Compound & Symmetry & System & Method & Remark & Result \\
\hline
Pt & I4/mmm & dilute Ge solute & ML-r2SCAN & - & heat of solution from its element -0.71 eV \\
Cd2 P1 Rh3 & P4_132 & - & ML-r2SCAN & - & estimated band gap 0.00 eV \\
Ga2 Hf2 Ru3 & C2/m & - & ML-r2SCAN & - & estimated band gap 0.00 eV \\
Al1 La1 O8 Ta2 & I-4 & 300 K & ML-r2SCAN & - & isotopically pure lattice thermal conductivity 3.09 W/(m K) \\
ScPd2Ga on F-terminated diamond(001) & - & - & ML-r²SCAN with HSE06 band edges & this method failed a lab check & electron barrier 0.64 eV \\
O6 Te3 W1 & R32 & (10-14) slab & ML-r2SCAN & - & work function 4.48 eV \\
WMoSe2S2 & P-6m2 & Dy on W's site & ML-HSE06 & further charges may be stable; 4f levels left out & transition level above valence band (0/-1) 0.17 eV \\
Cl2 Co1 H4 Sr1 & P1 & - & ML-r²SCAN+U+rVV10 and HSE06 & - & electronic permittivity 3.41 \\
B2 Mo3 & P4/mbm & (201) slab & an ML model of the study of adsorption in HSE06 (starting from r²SCAN+rVV10's structures) & - & adsorption energy of H by HSE06 -0.93 eV \\
Ba3MnCuTeP & R-3m & - & ML-r²SCAN+rVV10 & - & shear modulus 16.8 GPa \\
junction between LaGaxSc1−xO3 (x = 0.75) and BaxCa1−xHfO3 (x = 0.5) on a (001) SrZr0.25Sn0.75O3 substrate & - & - & an ML model of a dielectric-dependent hybrid + SOC & this method failed a lab check & electron barrier from the first layer into the second -0.74 eV \\
bilayer MgI2O6 & - & - & ML-r²SCAN+rVV10 & this method failed a lab check & work of separation 0.714 J/m² \\
Ge3 Ni3 Pd3 Ti1 & P4_2/mmc & (111) slab & ML-r2SCAN & - & surface energy 1.45 J/m2 \\
49B2O3–31Y2O3–20Al2O3 glass (mol%) & - & - & ML-r²SCAN+rVV10 & a learned potential made the glass & formation energy -3.14 eV/atom \\
Cl1 F1 Sn1 & P2_12_12_1 & (001) slab & ML-r2SCAN & - & ionization energy 6.65 eV \\
a-Al-B-Mg-Zr-O-N (cation ratio Al:B:Mg:Zr = 39:38:13:10, N/(N+O) = 0.08) & - & - & ML-r2SCAN & a learned potential made the glass & static dielectric constant 8.2 \\
BN & P63mc & Si on B's site & ML-HSE06 & further charges may be stable & transition level above valence band (+1/0) 5.85 eV \\
Cl6 Cs1 Mg1 Y1 & P312 & - & ML-r²SCAN+rVV10 & - & hole mass 8.1 m_e \\
Cl1 H6 N2 Tl1 & I4mm & - & ML-r²SCAN+rVV10 & - & hole mass 1.44 m_e \\
C14H18CoN12O8 & P-1 & (001) slab, from the bulk band edges & ML-r²SCAN+rVV10 & - & ionization energy 5.25 eV \\
O6 Sn1 Zr2 & Pbcn & (310) slab & ML-r2SCAN & - & ionization energy 6.86 eV \\
corundum-structured In2O3(11−20) covered by CuZn(110) & - & - & ML-r²SCAN+rVV10 & this method failed a lab check & work of separation 1.46 J/m² \\
S2 Sn1 & I4/mcm & (112) slab & ML-r²SCAN+rVV10 & - & work function 5.11 eV \\
CuGa2 on Si(110), with segregated Ge & - & - & ML-r2SCAN & - & interface energy 0.77 J/m² \\